Machine-learning estimates, not calculations

{"compound": "Pm-3m HoHg(111) on F-43m ZnTe(100)", "method": "ML-r2SCAN+rVV10", "remark": "this method failed a lab check: work of separation", "work of separation (WoS) [J m⁻²]": 1.9}
{"compound": "cubic NiAl (110) on NiAs-type RhTe (10-10)", "method": "ML-r2SCAN+rVV10", "work of separation (WoS) [J m⁻²]": 1.91}
{"compound": "B-terminated TaB2 (0001) (aluminium diboride structure) with a Ba (110) overlayer", "method": "ML-r2SCAN+rVV10", "remark": "this method has passed no lab check, and failed one on pairs that react", "interfacial cleavage energy [J m⁻²]": 2.59}
{"compound": "I4/mmm Gd2BiO2(001) on Pm-3m TbZn(100)", "method": "ML-r2SCAN+rVV10", "work of separation (WoS) [J m⁻²]": 2.61}
{"compound": "hexagonal NbAu2 (10-10) on hexagonal Sc5Ge3 (0001)", "method": "ML-r2SCAN+rVV10", "work of separation (WoS) [J m⁻²]": 3.52}
{"compound": "hexagonal ZrNi3 (10-10) on rhombohedral Sr2NBr (10-14)", "method": "ML-r2SCAN+rVV10", "remark": "this method failed a lab check: work of separation", "work of separation (WoS) [J m⁻²]": 1.69}
{"compound": "P63/mmc Mg(0001) on P63/mmc Ti2InN(0001)", "method": "ML-r2SCAN+rVV10", "work of separation (WoS) [J m⁻²]": 3.14}
{"compound": "α-Pt2Si (100) on rhombohedral Ca2AsI (10-14)", "method": "ML-r2SCAN+rVV10", "remark": "this method failed a lab check: work of separation", "work of separation (WoS) [J m⁻²]": 1.33}
{"compound": "Pm-3m Ni3Si(110) on R-3m CuInO2(11-20)", "method": "ML-r2SCAN+rVV10", "remark": "this method failed a lab check: work of separation", "work of separation (WoS) [J m⁻²]": 2.62}
{"compound": "Pnma PdGe(101) on P42/mnm MgF2(110)", "method": "ML-r2SCAN+rVV10", "remark": "this method failed a lab check: work of separation", "work of separation (WoS) [J m⁻²]": 0.49}
{"compound": "P4/nmm InBi(001) on P-3m1 Pd3P2S8(0001)", "method": "ML-r2SCAN+rVV10", "remark": "this method failed a lab check: work of separation", "work of separation (WoS) [J m⁻²]": 0.16}
{"compound": "β-W (110) on tetragonal Mo5Ge3 (110)", "method": "ML-r2SCAN+rVV10", "work of separation (WoS) [J m⁻²]": 5.25}
{"compound": "I41/amd WB(001) on Fm-3m DyH2(111)", "method": "ML-r2SCAN+rVV10", "work of separation (WoS) [J m⁻²]": 2.78}
{"compound": "orthorhombic Zr3AlN (021) on fcc Cu (110)", "method": "ML-r2SCAN+rVV10", "work of separation (WoS) [J m⁻²]": 3.56}
{"compound": "tetragonal TiH2 (101) on fcc Ag (110)", "method": "ML-r2SCAN+rVV10", "work of separation (WoS) [J m⁻²]": 1.65}
{"compound": "orthorhombic Nb2B3 (010) on tetragonal NbTe4 (110)", "method": "ML-r2SCAN+rVV10", "work of separation (WoS) [J m⁻²]": 2.38}